Surrogate-model predictions

We ran estimated HSE06 on a nearest-neighbor pair of a H atom at an interstitial site and a Sb_Si substitution in sinoite (Si2N2O) and found that its pair binding energy (Sb_Si(+1) + H_i(-1) → Sb_Si–H_i(0)) is 2.58 eV.
We ran ML-predicted HSE06 on a single S atom replacing O next to Ba on the Sn sublattice in tetragonal rutile SnO2 and found that its binding energy (positive if they attract) (between neutral defects) is 2.7 eV.
We ran ML-predicted HSE06 on the 1NN complex of S on the O sublattice with W at a site normally held by Ga in β-Ga2O3 and found that its charge-neutral pair binding energy is 0.09 eV.
When a complex of substitutional silver on the carbon sublattice and a phosphorus atom occupying a silicon site in 4H-SiC is calculated with surrogate HSE06, the binding energy (positive if they attract) (Ag_C(-2) + P_Si(+1) → Ag_C–P_Si(-1)) is 2.06 eV.
When an empty O lattice site next to substitutional Ca on the In site in bixbyite In2O3 [Ia-3] is calculated with ML-estimated HSE06, the complex binding energy, Ca_In(0) + v_O(+2) → Ca_In–v_O(+2) is 0.47 eV.
When the F_i-O_i pair in wurtzite ZnO [P63mc] is calculated with ML-predicted HSE06, the binding energy evaluated at mid-gap is 0.35 eV.
We ran ML-predicted HSE06 on the B_Si-Fe_Si pair in α-quartz SiO2 [P3221] and found that its pair binding energy at total charge -1 is 0.66 eV.
When C on Cd's site next to Cl on Te's site in zinc-blende CdTe is calculated with estimated HSE06, the fixed-charge binding energy (q = +1) is 0.73 eV.
When a single Ti atom replacing Hf and Mg occupying one Si site side by side in hafnon (HfSiO4) is calculated with ML-predicted HSE06, the binding energy for E_F pinned at mid-gap is 0.56 eV.
We ran surrogate HSE06 on As at a site normally held by Ge and Ga at a site normally held by O on neighbouring sites in rutile GeO2 [P42/mnm] and found that its binding energy of the pair in charge state +2 is 0.41 eV.
We ran estimated HSE06 on a complex of interstitial H and interstitial K at nearest-neighbour separation in monoclinic HfO2 and found that its complex binding energy, H_i(+1) + K_i(+1) → H_i–K_i(+2) is -0.07 eV.
We ran surrogate HSE06 on the Mn_i defect in the first coordination shell of substitutional C on the N site in wurtzite AlN and found that its pair binding energy at total charge +3 is 2.3 eV.
We ran ML-estimated HSE06 on the V_Ge defect immediately neighbouring the C interstitial in SiGe, ordered as zinc blende (the real alloy is random) and found that its equilibrium binding energy at the conduction band's bottom is 2.69 eV.
When the Be_Ga-H_i pair in zinc-blende GaAs is calculated with ML-predicted HSE06, the association energy for Be_Ga(-1) + H_i(-1) → Be_Ga–H_i(-2) is -0.12 eV.
When the 1NN complex of the Cu_i defect with B on the Ga sublattice in wurtzite GaN is calculated with ML-predicted HSE06, the equilibrium binding energy at the conduction band's bottom is 1.18 eV.
When the Li interstitial adjacent to one O atom in an interstitial position in cubic diamond (C) is calculated with ML-predicted HSE06, the binding energy (positive if they attract) (Li_i(+1) + O_i(0) → Li_i–O_i(+1)) is 1.48 eV.
We ran estimated HSE06 on zirconium substituting for titanium paired with a sodium interstitial in anatase TiO2 and found that its binding energy of the pair in charge state +1 is -0.08 eV.
We ran estimated HSE06 on a nearest-neighbor pair of a F atom at an interstitial site and Cl on the Ge site in germanium and found that its binding energy associated with Cl_Ge(+3) + F_i(-1) → Cl_Ge–F_i(+2) is 1.73 eV.
When a nearest-neighbor pair of the Hf vacancy and Al on the Zr site in HfZrO4 [Pc] (an ordered alloy) is calculated with ML-predicted HSE06, the binding energy for Al_Zr(-1) + v_Hf(0) → Al_Zr–v_Hf(-1) is 0.83 eV.
When N at an O site paired with an extra, interstitial Li atom in α-Al2O3 is calculated with surrogate HSE06, the pair binding energy for a Fermi level at the conduction band's bottom is 0.03 eV.
When P on the Si sublattice with O occupying one Si site as its nearest neighbour in diamond cubic Si [Fd-3m] is calculated with ML-estimated HSE06, the Fermi-level-dependent binding energy at the conduction band's bottom is 1.75 eV.
When substitutional In on the Sn site paired with Cd substituting for Sn at nearest-neighbour distance in litharge-type SnO is calculated with surrogate HSE06, the binding energy (positive if they attract) (Fermi level at mid-gap) is 0.07 eV.
When a complex of an extra, interstitial chlorine atom and a fluorine interstitial in 2H-MoS2 [P63/mmc] is calculated with ML-predicted HSE06, the reaction energy gain for Cl_i(+1) + F_i(-1) → Cl_i–F_i(0) is 0.87 eV.
When a nearest-neighbor pair of Sr substituting for Be and a N_O substitution in wurtzite BeO [P63mc] is calculated with ML-estimated HSE06, the binding energy (positive if they attract) (N_O(+2) + Sr_Be(+1) → N_O–Sr_Be(+3)) is 1.97 eV.